Formula & Method & Remark & Formation energy per atom (E_form) [eV atom⁻¹] \\
\hline
amorphous Ga40La37Al23 oxide & ML-r2SCAN+rVV10 & a learned potential made the glass & -2.97 \\
a-Al0.53As0.24Se0.12Te0.11 & ML-r2SCAN+rVV10 & a learned potential made the glass & -0.43 \\
a-Ga0.42Sn0.28Zn0.16Al0.14O1.56 & ML-r2SCAN+rVV10 & a learned potential made the glass & -2.03 \\
a-Ta0.58Ti0.24Si0.14Nb0.04O2.31 & ML-r2SCAN+rVV10 & a learned potential made the glass & -3.06 \\
amorphous Ta65Al18Zr17 oxide & ML-r2SCAN+rVV10 & a learned potential made the glass & -3.15 \\
a-Al0.4Sn0.39Te0.21O1.8 & ML-r2SCAN+rVV10 & a learned potential made the glass & -2.17 \\
a-Co-N (30 at.% N, balance Co) & ML-r²SCAN & a learned potential made the glass & 0.20 \\
amorphous Si74B26 oxynitride with 35% N & ML-r2SCAN+rVV10 & a learned potential made the glass & -2.12 \\
K0.62Ti0.21Hf0.17 metallic glass & ML-r²SCAN & a learned potential made the glass & 0.03 \\
amorphous H27Fe38Si27O8 at 2.329 g/cm³ & ML-r2SCAN+rVV10 & a learned potential made the glass & -0.06 \\
amorphous boron-hydrogen (68 at.% B and 32 at.% H, 1.476 g/cm3) & ML-r2SCAN+rVV10 & a learned potential made the glass & 0.09 \\
a-B0.49Mg0.45Si0.06O1.3 & ML-r2SCAN+rVV10 & a learned potential made the glass & -2.78 \\
amorphous Ta43Zr37Ti20 oxide & ML-r2SCAN+rVV10 & a learned potential made the glass & -3.30 \\
a-Ta0.59Ti0.22Ba0.19O2.1 & ML-r2SCAN+rVV10 & a learned potential made the glass & -3.19 \\
a-Nb0.38Al0.36La0.26O1.88 & ML-r2SCAN+rVV10 & a learned potential made the glass & -3.25 \\
K0.72Cu0.28 metallic glass & ML-r²SCAN & a learned potential made the glass & -0.02 \\
Fe0.65Zr0.23B0.12 metallic glass & ML-r²SCAN & a learned potential made the glass & 0.01 \\
amorphous Zr59Y41 oxide & ML-r2SCAN+rVV10 & a learned potential made the glass & -3.75 \\
a-Ge0.47Sb0.33Te0.2 & ML-r2SCAN+rVV10 & a learned potential made the glass & 0.13 \\
amorphous silicon barium zirconium oxynitride (Ba/(Si+Ba+Zr) = 0.32, Zr/(Si+Ba+Zr) = 0.1, N/(N+O) = 0.19) & ML-r2SCAN+rVV10 & a learned potential made the glass & -2.81 \\
amorphous W8Ge11Se81 & ML-r2SCAN+rVV10 & a learned potential made the glass & -0.14 \\
a-Bi0.36Te0.33Se0.17O0.14 & ML-r2SCAN+rVV10 & a learned potential made the glass & -0.37 \\
a-Sb0.54Te0.31S0.11Si0.04 & ML-r2SCAN+rVV10 & a learned potential made the glass & 0.00 \\
a-Bi0.54Zr0.46O1.73 & ML-r2SCAN+rVV10 & a learned potential made the glass & -2.48 \\